According to ML-r2SCAN+U, Cr2Ti6O15 [Cccm] has a CBM effective mass of 2.8 mₑ.
At the ML-DFT (r2SCAN) level, Mo$_9$Zn [P2$_1$/c] shows an enthalpy of formation of 0.04 eV/atom.
At the ML-r2SCAN+rVV10 level, CeNi$_4$P$_3$ [P4/mmm] shows an enthalpy of formation of -0.86 eV/atom.
At the ML-r2SCAN+rVV10 with HSE06 band edges level, cubic RhSi(100)/cubic SnF$_3$(100) (remark: this method failed a lab check) shows an electron injection barrier of 1.16 eV.
At the ML-r2SCAN+rVV10 with HSE06 band edges level, ML PdS$_2$ supported on Re(0001) (remark: this method failed a lab check) shows an electron injection barrier of 0.92 eV.
At the ML-DFT (r2SCAN) level, Pd$_2$Se [P-3m1] shows a bulk modulus B$_0$ of 114 GPa.
At the ML-r2SCAN+rVV10 level, C$_{26}$H$_{22}$N$_6$ [P-1] shows a bulk modulus B$_0$ of 12.2 GPa.
According to an ML model of a dielectric-dependent hybrid with spin–orbit coupling, SrZr$_{0.75}$Sn$_{0.25}$O$_3$/KTa$_{0.25}$Nb$_{0.75}$O$_3$, strained to K$_{0.5}$Na$_{0.5}$NbO$_3$ (001) (remark: this method failed a lab check) has a barrier height for holes going from SrZr$_{0.75}$Sn$_{0.25}$O$_3$ to KTa$_{0.25}$Nb$_{0.75}$O$_3$ of -0.39 eV.